Rough figures, taken from calculations and perturbed at random

crystal & space group & case & theory & binding energy of the complex for neutral pair from neutral constituents (positive means attraction) [eV] \\
\hline
HfO2 & Pca21 & F on O's site next to Sc on Hf's site & approximate HSE06 & 5.85 \\